Estimates, from a fitted model

For each compound: ML-estimated average atomic volume [Å³]; ML-estimated Debye temperature [K]; ML-estimated melting point [K]; ML-estimated heat of formation [eV/atom]
Hf₀.₉₄Zr₀.₀₆ (space group P4₁32) = 22 230 2259 -0.08
BaSbNiF = 22 220 1296 -1.9
H3Te6S4Se2.82O0.18Br = 25 160 510 -0.07
AsF₇Tl₂ = 17.0 140 527 -2.1
Ba2MnO4 = 15.7 340 1761 -2.7
BaMgAlF7 = 12.7 400 1153 -4.0
LuGd₄Bi₅O₄ = 23 190 1557 -2.1
Tb₂NiAs₈ = 19.9 300 1261 -0.66
Y₃Co₂₉Si₄B₁₀ = 10.7 500 1674 -0.40
MnH₉C₃O₄F₂ = 9.4 340 453 -1.0
LiCoH₂O₇C₃ = 10.4 410 724 -1.4
NdBiCo = 23 210 1396 -0.57
Nd₃Si₂BrO₈ = 14.3 410 1959 -3.5
LaVGe₆Se (space group P3̄1c) = 19.7 300 1257 -0.47
BaClBrO₃ = 20 190 689 -1.4
CsFeC₃N₃ = 17.5 280 821 -0.14
LuSb₄O₈ = 16.3 280 1206 -2.0
RbEr2CuSe4 = 26 220 1503 -1.7
zinc metagermanate = 10.1 490 1595 -1.9
K₃CoGe₆B₆ = 17.0 400 1183 -0.13
KPr₂AlO₆ (space group P2₁/c) = 14.0 420 1759 -3.2
LaEu2MgZn2Ru2O12 (space group Pnma) = 11.9 420 1670 -2.4
Sr₅Cd₂As₅F = 26 250 1599 -1.4
Si₁₆H₂₂Fe₃N₂O₂₀P₄ = 12.5 380 710 -1.5